Machine-learning estimates, not calculations

According to ML-estimated r2SCAN+rVV10, Li(110) on Ti-ended Ti5Si3(10−11) (Mn5Si3 structure) (remark: this method has passed no lab check, and failed one on pairs that react) has a work of separation of 1.88 J/m2.

At the ML-estimated r2SCAN+rVV10 level, the orthorhombic BaSi$_{2}$O$_{5}$ (100)/rhombohedral Sr$_{2}$NI (10-14) interface shows a work of separation of 0.7 J/m2.

According to ML-estimated r2SCAN+rVV10, the cubic NaBr (100)/orthorhombic BiInO$_{3}$ (010) interface has a work of separation of 0.46 J/m2.

According to ML-estimated r2SCAN+rVV10, the B2 TbMg (100)/monoclinic NbSb$_{2}$ (20-1) interface has a work of separation of 2.57 J/m2.

According to ML-estimated r2SCAN+rVV10, the B2 YAg (111)/orthorhombic Hf$_{3}$AlN (010) interface has a work of separation of 3.06 J/m2.

At the ML-estimated r2SCAN+rVV10 level, the TaN (10-10) (P-62m)/orthorhombic PdGe (101) interface shows a work of separation of 2.9 J/m2.

According to ML-estimated r2SCAN+rVV10, the cubic SrCl$_{2}$ (111)/palmierite-type Ba$_{3}$P$_{2}$O$_{8}$ (0001) interface has a work of separation of 0.23 J/m2.

According to ML-estimated r2SCAN+rVV10, the orthorhombic V$_{3}$B$_{4}$ (110)/α-Ga (001) interface has a work of separation of 2.64 J/m2.

According to ML-estimated r2SCAN+rVV10, the antifluorite Rh$_{2}$P (110)/rhombohedral Bi (0001) interface has a work of separation of 1.26 J/m2.

At the ML-estimated r2SCAN+rVV10 level, a Rh (001) coating on C49-structured TiSi$_{2}$ (001) (remark: this method has passed no lab check, and failed one on pairs that react) shows a work of separation of 5.2 J/m2.

According to ML-estimated r2SCAN+rVV10, the TiSi$_{2}$ (001) (Fddd)/cubic BaMoO$_{3}$ (100) interface has a work of separation of 2.63 J/m2.

According to ML-estimated r2SCAN+rVV10, the α-W (100)/hcp Er (0001) interface has a work of separation of 4.05 J/m2.

At the ML-estimated r2SCAN+rVV10 level, the Cu3Au-type PaIr$_{3}$ (111)/cubic TiC (100) interface shows a work of separation of 2.83 J/m2.

According to ML-estimated r2SCAN+rVV10, the orthorhombic ScAlN$_{2}$ (010) [wurtzite (10-10)]/β-TeO$_{3}$ (0001) interface has a work of separation of 3.27 J/m2.

According to ML-estimated r2SCAN+rVV10, the hexagonal MoC (11-20)/cubic BaMoO$_{3}$ (100) interface has a work of separation of 2.9 J/m2.

According to ML-estimated r2SCAN+rVV10, a Pb (111) coating on NaF (001) (remark: this method failed a lab check: a work of adhesion's change between two substrates) has a work of separation of 0.24 J/m2.

According to ML-estimated r2SCAN+rVV10, the tetragonal CoSn$_{2}$ (110)/B2 TbMg (111) interface has a work of separation of 3.04 J/m2.

At the ML-estimated r2SCAN+rVV10 level, the trigonal Sb$_{2}$Te (0001)/tetragonal Nb$_{5}$Te$_{4}$ (110) interface shows a work of separation of 0.33 J/m2.

According to ML-estimated r2SCAN+rVV10, the rhombohedral CuAlO$_{2}$ (01-12)/cubic CrN (100) interface has a work of separation of 2.69 J/m2.

At the ML-estimated r2SCAN+rVV10 level, P63/mmc Zr3Al3C5(0001) on I4/mmm Bi2O2Te(112) (remark: this method failed a lab check: work of separation) shows a work of separation of 1.75 J/m2.

At the ML-estimated r2SCAN+rVV10 level, R-3c Al2O3(0001) on Fm-3m AgBr(110) shows a work of separation of 1 J/m2.

At the ML-estimated r2SCAN+rVV10 level, Cmcm Zr3AlN(010) on Pnma SrNbO3(100) shows a work of separation of 2.63 J/m2.

According to ML-estimated r2SCAN+rVV10, a Hf (0001) coating on Sr-terminated SrHfO$_{3}$ (010) (remark: this method failed a lab check: a work of adhesion's change between two substrates) has a work of separation of 1.41 J/m2.

According to ML-estimated r2SCAN+rVV10, I4/mmm In(001) on Immm V3B4(001) has a work of separation of 3.1 J/m2.

At the ML-estimated r2SCAN+rVV10 level, the bcc Na (110)/tetragonal CoSn$_{2}$ (100) interface shows a work of separation of 1.3 J/m2.

At the ML-estimated r2SCAN+rVV10 level, Fd-3m Ti2C(100) on P63/mmc Mg(10-10) shows a work of separation of 1.86 J/m2.

At the ML-estimated r2SCAN+rVV10 level, a Ce (111) coating on RhSi (110) (remark: this method has passed no lab check, and failed one on pairs that react) shows a work of separation of 3.15 J/m2.

At the ML-estimated r2SCAN+rVV10 level, Fm-3m Pt(100) on P42/mnm MoO2(101) shows a work of separation of 2.57 J/m2.

According to ML-estimated r2SCAN+rVV10, I4/m Zr5Te4(100) on Pm-3m Pd3Sn(110) has a work of separation of 1.72 J/m2.

According to ML-estimated r2SCAN+rVV10, the cubic SrZrO$_{3}$ (100)/cubic CuI (110) interface has a work of separation of 0.63 J/m2.

According to ML-estimated r2SCAN+rVV10, the tetragonal ZnF$_{2}$ (100)/orthorhombic Na$_{2}$PtO$_{2}$ (010) interface has a work of separation of 1.1 J/m2.

At the ML-estimated r2SCAN+rVV10 level, the α-Ta (100)/cubic V$_{3}$Si (100) interface shows a work of separation of 4.93 J/m2.